Output of a DFT surrogate for possibly hypothetical materials

Crystal	Space group	Theory	Intensity reflection coefficient at 633 nm [%]
CsCu₃S₂Se	#131	ML-r2SCAN	12
Al₅Hf₂Zn	#55	ML-r2SCAN	46